TiIr–Si(111) interface, with P segregated at the interface
functional: ML-DFT-r2SCAN
interface energy: 0.2 J/m²

Y–diamond(110) interface
functional: ML-DFT-r2SCAN
interface energy: 2.6 J/m²

Mo₃Ge–BeTe(001) interface
functional: ML-DFT-r2SCAN
interface energy: 1.7 J/m²

YGa on InGaP2(001)
functional: ML-DFT-r2SCAN
interface energy: -0.9 J/m²

RuZn₃–AlN(0001) interface
functional: ML-DFT-r2SCAN
interface energy: 1.8 J/m²

VPt on SiGe(110)
functional: ML-DFT-r2SCAN
interface energy: 0.4 J/m²

Hf₂Ga₃–BeTe(001) interface
functional: ML-DFT-r2SCAN
interface energy: 0.9 J/m²

Pt2Si on InAs(001)
functional: ML-DFT-r2SCAN
interface energy: 0.9 J/m²

Ti₂AlC–ZnS(001) interface
functional: ML-DFT-r2SCAN
interface energy: -0.9 J/m²

BeAu on GaP(110)
functional: ML-DFT-r2SCAN
interface energy: 0.9 J/m²

Nb₃Ir–SiGe(001) interface
functional: ML-DFT-r2SCAN
interface energy: 0.6 J/m²

CaAg on ZnS(001)
functional: ML-DFT-r2SCAN
interface energy: -2.2 J/m²